## hexagonal Zn₂Bi₄B₄Ir₃Pd₁₅ in P6₃/m
ML-r²SCAN results
remark: without LO-TO splitting
highest-frequency Γ mode without LO–TO splitting: 554 cm⁻¹

## Mo₂N (001) [I4₁/amd] contact to Ag₂SiS₃ (001) [P2₁/c]
ML-r2SCAN+rVV10 with HSE06 band edges results
remark: this method failed a lab check
Schottky barrier to the conduction band: 0.70 eV

## a-Ge₀.₉₁Ta₀.₀₉OxNy (N/(N+O) = 0.26)
an ML model of a learned potential results
dens.: 4.15 g/cm³

## tetragonal GaPt₂Ni in P4/mmm
ML-r²SCAN results
plasma frequency ωp: 4.18 eV

## monoclinic KLi₂Rh₃O₆ in C2/m
ML-HSE results
predicted band gap: 3.36 eV

## ScAuSi in P63/mmc, (0001) surface
ML-r²SCAN results
surface formation energy: 1.33 J/m^2

## orthorhombic PtSnSe in Pca2₁, N substituting for Se, in the growth regime where the defect forms most readily
ML-r2SCAN with HSE06 band edges results
remark: further charges may be stable
defect formation energy with EF halfway between the VBM and CBM: 4.27 eV

## orthorhombic Rb₂Te₂ in Pbam, evaluated at temperature T = 300 K
ML-r2SCAN+rVV10 results
lattice thermal conductivity without isotope scattering: 0.64 W/m-K

## monoclinic TaMn₂Ni₂Ru₂W in P2/m
ML-r²SCAN results
plasma frequency ωp: 2.78 eV

## cubic Ce₃Te₄ in I4̄3d
ML-HSE results
predicted band gap: 0.07 eV

## In0.5Ga0.5P/InAs on GaAs(001)
ML-HSE06 + spin-orbit coupling results
remark: this method failed a lab check
ΔEv (In₀.₅Ga₀.₅P relative to InAs): -0.80 eV

## orthorhombic Mg(NH₃)CO₃ in Pna2₁, antisite N on the O sublattice
ML-r2SCAN+rVV10 with HSE06 band edges results
remark: further charges may be stable
(+1/0) thermodynamic transition level above the valence band edge: 0.27 eV

## orthorhombic PuRuB₄ in Cmmm
ML-r²SCAN results
predicted band gap: 0.00 eV

## R-3m AgScO2(01-12) on P63/mmc SrAgP(10-12)
ML-r2SCAN+rVV10 results
remark: this method failed a lab check
separation work: 1.09 J/m^2

## MgIn2Se4 in P4122, (110) surface
ML-r²SCAN results
surface formation energy: 0.40 J/m^2

## tetragonal AgCd₂AlTe₄ in I4̄2m
ML-r2SCAN+rVV10 results
Tr(κL)/3 of the isotopically pure material at 300 K (BTE, r2SCAN functional): 2.06 W/m-K